{"compound": "Al3 Si2 Zr3", "space_group": "P-62m, no. 189", "method": "ML-DFT-r2SCAN", "density ρ [g/cm³]": 4.86}